Surrogate-model predictions

[surrogate HSE06] HfO2, Ru interstitial, q = +4, polar orthorhombic: kinetic barrier to long-range diffusion = 3.24 eV